Calculated results with some random noise added

Compound, System, Method, Remark, Result
wurtzite GaN, Be at a Ga site next to Li substituting for Ga, approximate HSE06, the host may rearrange around Be_Ga–Li_Ga(0), pair binding energy at total charge 0 1.34 eV
monoclinic HfO2, Sc on Hf's site next to Y on Hf's site, approximate HSE06, the host may rearrange around Sc_Hf–Y_Hf(+2); the host may rearrange around Sc_Hf(+1); the host may rearrange around Y_Hf(+1), energy released by the reaction Sc_Hf(+1) + Y_Hf(+1) → Sc_Hf–Y_Hf(+2) 1.38 eV